Calculated results with some random noise added

approximate HSE06 gives the O_i-Sn_Hf associate in monoclinic hafnia an association energy (neutral pair from neutral constituents, energy cost of separating the pair) of 0.05 eV.